Estimates, from a fitted model

Columns: ML-estimated formation enthalpy [eV/atom]; ML-estimated incompressibility [gigapascals]
vanadium iron oxide V0.39Fe1.61O3, -1.86 170
FeZn4Sb2Se12Ge2, -0.47 34.7
orthorhombic AgBiBr2O (Cmcm), -0.83 37.2
zirconium niobium nitride Zr3NbN4, -1.76 253
K2FeO2 (I4/mmm), -1.57 40.0
K2LaHoS4, -2.16 43.3
cesium gallium arsenide Cs3Ga2As3, -0.56 19.9
Sc2Ni, -0.38 83
La6Nb intermetallic, -0.02 29.7
Zn2Li4SrI2Cl8, -1.85 21.0
InCO2, -1.28 77
Mo2ScCO7, -2.28 109
In2Ir intermetallic, -0.27 123
Co0.94Ni0.06Se0.89, -0.34 81
trigonal RhSF (P3m1), -1.13 68
beryllium aluminum nitride Be6Al3N7, -1.35 204
BeIr (Pm-3m), -0.50 280
KLi3SiO4, -2.63 66
tetragonal LiIr4 intermetallic (I4/m), -0.13 269
Li3FeF6, -2.95 56
cesium silver telluride CsAgTe, -0.74 21.9
KReSiO6, -2.20 52
lutetium tungsten sulfide Lu6WS12, -1.88 74
copper platinum oxide Cu2PtO4, -0.71 146
Hg3Fe2Rb3Se2Br23, -0.76 13.8
Li2K2SiO4, -2.55 56
bismuth antimonide BiSb, -0.03 37.0
orthorhombic CsClO (Pmmn), -1.32 14.0
cubic copper iridium oxide CuIr2O4 (Fd-3m), -0.76 187
LiAlH2CO5, -2.07 44.4
strontium bismuth gadolinium oxide SrBiGdO4, -2.71 79
Ca2HAsS5, -1.13 35.3